Estimates, from a fitted model

For each compound: ML-estimated band gap [eV]; ML-estimated Young's modulus [gigapascals]; ML-estimated bulk modulus [GPa]
CdSbS2F, 2.2, 49, 39.4
Cs0.6Rb0.4Ag2SmS3, 2.2, 52, 43.2
Cu2W0.8Cr0.2Se4, 1.5, 40, 25.9
Ca0.33Zn0.67Ga2O4, 4.3, 130, 144
Mg0.92Sn0.08O, 6.2, 260, 148
Pr3RhO7, 0.73, 160, 147
CrAl2(PbO2)6, 2.2, 56, 42.8
LiNiB14, 1.5, 360, 185
KCuPS3, 2.6, 35, 25.9
RbVS3, 1.3, 22, 17.1
InCuS1.8Se0.2, 1.4, 68, 66
orthorhombic Be2VN3 [Cmc21], 2.5, 260, 168
Cd2NiTe3, 0.59, 43, 42.6
In0.1Ga0.9Sb, 0.63, 76, 55
Ge2Bi4Te7Se2, 0.27, 50, 37.9
Sr0.03Ba1.97SmInTe5, 1.3, 43, 32.3
RbOsAl3Cl3O3, 3.8, 52, 35.2
Cr2CoTe2I2Br2, 0.9, 33, 23.6
KSnP, 1.1, 47, 33.2
BaAl2B1.75Bi0.25O7, 4.8, 80, 78
AsOsSe, 1.0, 260, 154
RbMgSbSe3, 1.8, 30, 20.7
AgCo0.96Cs0.04F3, 4.0, 67, 84
K2MgInGe2I11, 2.2, 17, 13.0